1. La2O2(O2) (#2): ML-r2SCAN meta-GGA net magnetic moment μ 0.00 μB per atom
2. RuSbS(001) surface (#14), from the bulk band edges: ML-r2SCAN meta-GGA electron affinity 3.9 eV